monoclinic Al$_{2}$Au$_{4}$Hf$_{3}$ (C2/m) | ML-DFT-r2SCAN | formation enthalpy: -0.6 eV per atom
GaAs$_{0.25}$Sb$_{0.75}$/In$_{0.1875}$Al$_{0.8125}$As$_{0.8125}$P$_{0.1875}$, strained to In$_{0.375}$Ga$_{0.625}$As (001) | ML-HSE06+SOC (remark: this method failed a lab check) | CBO (In$_{0.1875}$Al$_{0.8125}$As$_{0.8125}$P$_{0.1875}$ relative to GaAs$_{0.25}$Sb$_{0.75}$): -0.1 eV